Surrogate-model predictions

C (space group Fd-3m), Ca substituting for C and an extra Mn atom between lattice sites side by side by estimated HSE06 (remark: shallow levels aren't counted) => thermodynamic charge transition level (+1/0) from the valence band 2.33 eV
WSe2 (space group P63/mmc), Ti migration by the interstitial mechanism, bulk 2H, charge +1 by ML-HSE06 => energy barrier for diffusion (excluding formation) 1.63 eV